Q: What does ML-r2SCAN+rVV10 with HSE06 band edges give for a CuAu(101)/polar orthorhombic hafnia-type ZrO2(210) stack?
A: The electron Schottky barrier is 2.36 eV.

Q: What does ML-r2SCAN+rVV10 with HSE06 band edges give for a Nb(110)/BaO(001) stack?
A: The electron Schottky barrier is -0.06 eV.

Task: estimate the ML-r2SCAN+rVV10 with HSE06 band edges result for an Ir(111)/Sr-ended SrSnO3(010) stack.
Answer: electron Schottky barrier 0.92 eV

Q: What does ML-r2SCAN+rVV10 with HSE06 band edges give for a Pt(001)/YAlO3(010) stack?
A: The electron Schottky barrier is 4.59 eV.